These calculated values have been blurred a little, so none is exact

Formula	System	Method	Remark	Binding energy E_b (positive = bound) for neutral defects [eV]
baddeleyite (zirconium oxide)	Nb-on-Zr substitution adjacent to a Sr-on-Zr substitution	approximate DFT-HSE06	the host may rearrange around Sr_Zr(0)	2.73